Properties predicted by machine learning (not first-principles results)

[ML-r²SCAN] SrSnIr (space group P4/nmm): ω_p = 3.49 eV
[ML-r²SCAN] HoPdRh (space group Pnma): ω_p = 3.14 eV
[ML-r²SCAN] Zr8GeSi7 (space group Pm): ω_p = 2.61 eV
[ML-r²SCAN] Au₄CoRh₃La₈ (space group R3̄m): ω_p = 2.96 eV
[ML-r²SCAN] TaSr₃O₅ (space group P3̄): ω_p = 1.05 eV
[ML-r²SCAN] Zn₂HoSb₂ (space group P4/nmm): ω_p = 4.61 eV
[ML-r²SCAN] Pd₂Sb₃ (space group I4/mmm): ω_p = 5.70 eV
[ML-r²SCAN] Ca₆Sb₂Sn (space group Immm): ω_p = 1.36 eV
[ML-r²SCAN] Y₂CeSb₆P₁₂ (space group Pm3̄m): ω_p = 3.05 eV
[ML-r²SCAN] Rh₁₁Ti (space group P3̄m1): ω_p = 6.02 eV
[ML-r²SCAN] Fe₂MnV (space group F4̄3m): ω_p = 4.18 eV
[ML-r²SCAN] Al₄YSr (space group F4̄3m): ω_p = 4.24 eV